{"formula": "Mo3As2(201) surface", "sg": "P4/mbm", "xc": "ML-GGA-PBEsol", "surface energy [J/m2]": 1.39}
{"formula": "Co2Ge3(11-20) surface", "sg": "R-3c", "xc": "ML-r²SCAN", "surface energy [J/m2]": 1.19}
{"formula": "Cs2Ge2S3(01-18) surface", "sg": "R-3m", "xc": "ML-r2SCAN+rVV10", "surface energy [J/m2]": 0.23}
{"formula": "ScHf5N4", "sg": "P-1", "case": "(001) surface", "xc": "ML-GGA-PBEsol", "surface energy [J/m2]": 2.23}
{"formula": "La3Zr6O4(011) surface", "sg": "Pmmm", "xc": "ML-r2SCAN+rVV10", "surface energy [J/m2]": 1.60}
{"formula": "Mn6SnO8(111) surface", "sg": "Fm-3m", "xc": "ML-r²SCAN", "surface energy [J/m2]": 1.11}
{"formula": "BaAl2GeRh2S9(10-10) surface", "sg": "P63", "xc": "ML-r2SCAN+rVV10", "surface energy [J/m2]": 0.84}
{"formula": "PtOsP8F24(12-32) surface", "sg": "R3m", "xc": "ML-r2SCAN+rVV10", "surface energy [J/m2]": 0.10}
{"formula": "HgTe2(10-10) surface", "sg": "P3221", "xc": "ML-r2SCAN+rVV10", "surface energy [J/m2]": 0.30}
{"formula": "ordered K0.5Li0.5C(010) surface", "sg": "Pmmn", "xc": "ML-r²SCAN", "surface energy [J/m2]": 0.27}
{"formula": "Au6Zn8Ge(2-1-16) surface", "sg": "R-3", "xc": "ML-r²SCAN", "surface energy [J/m2]": 0.83}
{"formula": "MgSi2Se5", "sg": "I-42d", "case": "(102) surface", "xc": "ML-r2SCAN+rVV10", "surface energy [J/m2]": 0.52}
{"formula": "Ti10Al3Sr3(11-21) surface", "sg": "P-62m", "xc": "ML-r²SCAN", "surface energy [J/m2]": 1.17}
{"formula": "BaAu2BiAs(10-1) surface", "sg": "P21/m", "xc": "ML-r2SCAN+rVV10", "surface energy [J/m2]": 0.66}
{"formula": "C14H16N4O3(10-1) surface", "sg": "P-1", "xc": "ML-r2SCAN+rVV10", "surface energy [J/m2]": 0.14}
{"formula": "SrLa2Mg3(001) surface", "sg": "P4/mmm", "xc": "ML-r²SCAN", "surface energy [J/m2]": 0.63}